Estimates for ideal, clean interfaces

Pm-3m HoRh(110) on P6/mmm ThNi2(10-11) by ML-estimated r2SCAN+rVV10 -> work of separation 2.78 J/m²
fcc Cu(100) on top of CsCl-type NdCd(110) by ML-estimated r2SCAN+rVV10 -> work of separation 2.53 J/m²
P63/mmc Ti3SiC2(0001) on P63/mcm Hf5Si3(10-10) by ML-estimated r2SCAN+rVV10 -> work of separation 4.04 J/m²
CsCl-type PrHg(111) on top of hexagonal NbN(10-10) by ML-estimated r2SCAN+rVV10 -> work of separation 2.15 J/m²
β-W(100) on top of C15 MgCu2(100) by ML-estimated r2SCAN+rVV10 -> work of separation 4.48 J/m²
Ba(110) on TaN-ended Ta2N(11−21) (ε-Fe2N structure) by ML-estimated r2SCAN+rVV10 (remark: this method has passed no lab check, and failed one on pairs that react) -> work of separation 1.7 J/m²
cubic PdCu3(111) on top of hexagonal LaZn5(0001) by ML-estimated r2SCAN+rVV10 -> work of separation 3.42 J/m²
orthorhombic IrSi(101) on top of tetragonal TaMoN(001) by ML-estimated r2SCAN+rVV10 -> work of separation 1.87 J/m²